Surrogate-model predictions

{"compound": "hexagonal technetium(0001) grown on cubic cadmium telluride (111)B", "method": "estimated r2SCAN+rVV10", "remark": "this method failed a lab check: work of separation", "ideal work of separation [J m-2]": 1.93}
{"compound": "cubic TiW(100) [bcc (100)] grown on titanium disilicide (111) [Fddd]", "method": "estimated r2SCAN+rVV10", "ideal work of separation [J m-2]": 4.01}